| crystal | symmetry | functional | shear modulus [GPa] |
|---|---|---|---|
| Sc7Cu3Ag2Ir | Pnma, #62 | ML-r²SCAN | 35.7 |
| Mg16Ag3Pt12W | I-42m, #121 | ML-r²SCAN | 47.9 |